Estimates for ideal, clean interfaces

NiS(11-20) on a Zr3AlN(001) substrate
functional: estimated r²SCAN+rVV10
work of separation: 3.4 J/m²

P-3m1 Ta2C(0001) on Pnma BaCl2(001)
functional: estimated r²SCAN+rVV10
remark: this method failed a lab check: work of separation
work of separation: 0.7 J/m²

Pm-3m MgAg(100) on P212121 BaSiO3(001)
functional: estimated r²SCAN+rVV10
remark: this method failed a lab check: work of separation
work of separation: 0.76 J/m²

Fd-3m HfW2(111) on Fm-3m ScAs(100)
functional: estimated r²SCAN+rVV10
work of separation: 2.99 J/m²

Pd(100) on a NbP(001) substrate
functional: estimated r²SCAN+rVV10
work of separation: 4.73 J/m²

P6/mmm CoSn(20-21) on P63/mmc NiSb(10-10)
functional: estimated r²SCAN+rVV10
work of separation: 1.64 J/m²

IrSi(101) on a Zr(0001) substrate
functional: estimated r²SCAN+rVV10
work of separation: 4.56 J/m²

Nb3Sn(111) on a Sb2Te(0001) substrate
functional: estimated r²SCAN+rVV10
work of separation: 2.31 J/m²

YMg(110) on a V(110) substrate
functional: estimated r²SCAN+rVV10
work of separation: 3.01 J/m²

Li(110) on a Mg2Ge(110) substrate
functional: estimated r²SCAN+rVV10
remark: this method failed a lab check: work of separation
work of separation: 1.24 J/m²

Bi4Se3(0001) on an Al2TiO5(011) substrate
functional: estimated r²SCAN+rVV10
remark: this method failed a lab check: work of separation
work of separation: 0.25 J/m²

P213 RhSi(100) on P42/mnm MgTa2O6(100)
functional: estimated r²SCAN+rVV10
remark: this method failed a lab check: work of separation
work of separation: 0.9 J/m²